According to ML-r2SCAN+rVV10, tetragonal Th4Ge3S (#139) has a formation energy of -1.25 eV/atom. According to ML-r2SCAN meta-GGA, orthorhombic Ni3Ti3In2 (#47) has a formation energy of -0.28 eV/atom. At the ML-r2SCAN+U level, triclinic Li5Ru6(P2O7)4 (#2) shows a formation energy of -2.09 eV/atom. According to ML-HSE06+D3, monoclinic CaYAlTe4 (#10) has a formation energy of -1.27 eV/atom. According to ML-r2SCAN meta-GGA, V2IrPd4Au (I4/mmm) has a formation energy of -0.25 eV/atom. According to ML-r2SCAN+rVV10, tetragonal Os(NH3)4(NO)Cl3 (#107) has a formation energy of -0.56 eV/atom. At the ML-r2SCAN meta-GGA level, orthorhombic In2Sn3I3Cl5 (#63) shows a formation energy of -0.88 eV/atom. According to ML-r2SCAN meta-GGA, K3Sb5O15 (P-62m) has a formation energy of -1.55 eV/atom.